Values estimated by a neural network for materials that may not exist (not calculations):

| Crystal | Theory | Remark | Schottky barrier Φn [eV] |
|---|---|---|---|
| NiSb2 on 6H-SiC(0001) | ML-r2SCAN with HSE06 band edges | this method failed a lab check | 1.1 |
| RhSn₂ contact on N-terminated diamond(100) | ML-r2SCAN with HSE06 band edges | this method failed a lab check | 3.3 |
| V₅Ga₃ contact on ZnO(0001̄) | ML-r2SCAN with HSE06 band edges | this method failed a lab check | 0.0 |
| IrSi contact on diamond(110) | ML-r2SCAN with HSE06 band edges | this method failed a lab check | 4.5 |
| TiAl contact on Si(100), with Pd segregated at the interface | ML-r2SCAN with HSE06 band edges | this method failed a lab check | 0.4 |
| YGa₆ contact on ZnO(0001̄) | ML-r2SCAN with HSE06 band edges | this method failed a lab check | 0.0 |
| PtSn₄ contact on GaP(110) | ML-r2SCAN with HSE06 band edges | this method failed a lab check | 1.4 |
| TiPt₈ contact on GaN(0001̄) | ML-r2SCAN with HSE06 band edges | this method failed a lab check | 0.9 |
| Zn on GaN(10-10) | ML-r2SCAN with HSE06 band edges | this method failed a lab check | 1.1 |
| LaSe contact on diamond(111) | ML-r2SCAN with HSE06 band edges | this method failed a lab check | 3.9 |
| AuGa₂ contact on Ge(100) | ML-r2SCAN with HSE06 band edges | this method failed a lab check | 0.7 |
| NiAs₂ contact on 6H-SiC(0001) | ML-r2SCAN with HSE06 band edges | this method failed a lab check | 1.0 |